Machine-learning estimates, not calculations

Compound; Space group; Case; Functional; Remark; Result
3C-SiC; -; single H interstitial and Cl at a site normally held by C side by side; ML-estimated HSE06; shallow levels aren't counted; +2/+1 level relative to the VBM 1.71 eV
wurtzite AlN; -; Fe on Al's site next to interstitial Be; ML-predicted HSE06; shallow levels aren't counted; transition level above valence band (+1/-1) 4.49 eV
wurtzite GaN; P63mc; first-neighbour pair formed by Li occupying one Ga site and one Ga atom in an interstitial position; ML-predicted HSE06; -; binding energy (positive if they attract) (Li_Ga(-2) + Ga_i(+3) → Li_Ga–Ga_i(+1)) 5.58 eV
α-quartz SiO2; -; Se on O's site next to interstitial Na; ML-predicted HSE06; shallow levels aren't counted; distance of the +1/-1 level below the conduction band 1.59 eV